# Approximate values from a learned model for possibly hypothetical materials (not simulated directly)

| formula | symmetry | system | theory | remark | result |
|---|---|---|---|---|---|
| orthorhombic Nb$_{2}$Ga$_{3}$NiPd$_{2}$Rh | Cmmm | - | ML-r²SCAN | - | elastic constant (C66) 83 GPa |
| monoclinic CsRb$_{2}$Sr$_{2}$Cl$_{7}$ | Pc | - | ML-r2SCAN + spin-orbit coupling | - | valence spin splitting 0.2 meV |
| In2IrAs | Amm2 | - | ML-r2SCAN+rVV10 | - | resistivity times mean free path 19 ×10⁻¹⁶ Ω m² |
| triclinic Ra$_{3}$WO$_{6}$ | P1 | - | ML-r2SCAN and HSE06 | - | largest harvesting figure 0.9 GPa |
| tetragonal Ba$_{4}$As$_{2}$S | I$\bar{4}$2d | - | ML-r2SCAN+rVV10 | - | net magnetic moment 0.00 μB per atom |
| monoclinic Ni$_{2}$SbSi | P2$_{1}$/m | - | ML-r²SCAN | - | net magnetic moment 0.00 μB per atom |
| tetragonal Ca$_{2}$IrO$_{4}$ | I4$_{1}$/acd | - | ML-r2SCAN+rVV10 | - | size of the spin polarisation at Fermi level 90 % |
| Y3Pd4Ge2 | C2/m | - | ML-r²SCAN | - | cohesive energy with spin-orbit coupling 5.0 eV/atom |
| Cs2LiInP2 | Ibam | - | ML-r²SCAN | - | r2SCAN gap without the coupling 1.6 eV |
| tetragonal La$_{3}$OsSbPO$_{2}$Br | P4/nmm | - | ML-r2SCAN+rVV10 | - | Young's modulus 89 GPa |
| Rb4FeSbBr9Cl3 | P4/mmm | at 300 K | ML-r2SCAN+U+rVV10 | - | median lifetime (heat carriers) 3.5 ps |
| orthorhombic MgRu$_{2}$Rh | Cmcm | - | ML-r²SCAN | - | interband ε2 (1.5 eV) 52 |
| cubic W$_{2}$FeGe | Fm$\bar{3}$m | - | ML-r²SCAN | - | Poisson ratio 0.33 |
| rhombohedral NaScO$_{2}$ | R$\bar{3}$m | native O interstitial (O$_{\mathrm{i}}$) | ML-HSE | further charges may be stable | transition level below conduction band (+1/0) 5.0 eV |
| orthorhombic MgV$_{4}$NiO$_{12}$ | P222 | - | ML-r²SCAN | - | ionic permittivity 6 |
| triclinic C$_{3}$H$_{10}$BrN$_{3}$S | P$\bar{1}$ | - | ML-r2SCAN + spin-orbit coupling | - | conduction spin splitting coefficient α 0.000 eV Å |
| monoclinic BiZr$_{2}$Se$_{6}$ | C2/m | - | ML-r2SCAN+rVV10 | - | formation energy with spin-orbit coupling -1.1 eV/atom |
| trigonal EuGa$_{2}$Si$_{2}$ | P$\bar{3}$m1 | - | ML-r²SCAN | - | resistivity times mean free path 31 ×10⁻¹⁶ Ω m² |
| monoclinic BaRhF$_{7}$ | P2$_{1}$/m | - | ML-HSE | - | reflectance below the gap 0.062 |
| orthorhombic MgAl$_{4}$V$_{2}$SiO$_{14}$ | Pca2$_{1}$ | - | ML-r²SCAN | - | vibrational free energy (298 K) 72 meV/atom |
| monoclinic Ag$_{2}$Au$_{2}$Ge | C2/m | - | ML-r²SCAN | - | elastic constant (C66) 22 GPa |
| triclinic Sc$_{4}$Zn$_{7}$Ag$_{3}$PdAu$_{2}$ | P1 | - | ML-r²SCAN | - | states at Fermi level 0.49 per eV per atom |
| tetragonal Al$_{4}$Zn$_{2}$CoB$_{2}$O$_{12}$ | P4$_{2}$/m | - | ML-r2SCAN+U | - | widest phonon gap 25 cm-1 |
| hexagonal Gd$_{5}$Ir$_{6}$Pd$_{5}$ | P6$_{3}$/mcm | - | ML-r²SCAN | - | size of the spin polarisation at Fermi level 13 % |